Machine-learning estimates, not calculations

crystal	space group	case	theory	remark	result
theta-Al2O3	-	K on the Al sublattice with substitutional As on the O site as its nearest neighbour	ML-estimated HSE06	shallow levels aren't counted	+4/+3 ionization level above the VBM 0.44 eV
α-quartz SiO2	P3221	F at an interstitial site and interstitial O on neighbouring sites	estimated HSE06	shallow levels aren't counted	0/-1 ionization level above the VBM 3.04 eV
HfO2	Pca21	F-on-O substitution in the first coordination shell of Lu occupying one Hf site	ML-HSE06	shallow levels aren't counted	ε(0/-2) above the valence band maximum 5.62 eV
4H-SiC	P63mc	Au_Si-Be_Si complex	estimated HSE06	shallow levels aren't counted	-2/-3 charge-state transition energy above the VBM 1.82 eV
diamond cubic Si	Fd-3m	Au_Si-Ni_i pair	ML-HSE06	shallow levels aren't counted	location of ε(0/-1) above the valence band edge 0.61 eV
wurtzite AlN	-	nitrogen vacancy beside substitutional arsenic on the aluminum sublattice	ML-predicted HSE06	shallow levels aren't counted	transition level above valence band (+3/+2) 1.79 eV